At the ML-r²SCAN+rVV10 level, Sn₈Ga₂Te₁₁Se₃ [P6₃/mmc] shows a Young's modulus (Y) of 29.4 GPa.
At the ML-r2SCAN level, Be₄SrBaP₄ [Ibam] shows a refractive index (RI) of 2.92.